Estimates, from a fitted model

Columns: ML-estimated polycrystalline bulk modulus [GPa]; ML-estimated highest Γ-point phonon frequency [cm⁻¹]; ML-estimated Debye temperature θ_D [K]; ML-estimated point of fusion [K]
Mn3TiFe8 is 160, 357, 455, 1593
rhombohedral Ca2NiTeO6 (R-3m, No. 166) is 150, 748, 480, 1973
MnRh3TeZr2 is 150, 268, 256, 1632
orthorhombic SrIr2O6 (Pnma, No. 62) is 120, 677, 317, 1512
OsSi2 (osmium disilicide) is 220, 509, 492, 1932
ErOs4P12 is 200, 521, 487, 1830
Zn0.13Co0.87S is 100, 383, 360, 1339
ZnCr2Se3.6O0.4 is 80, 376, 283, 1510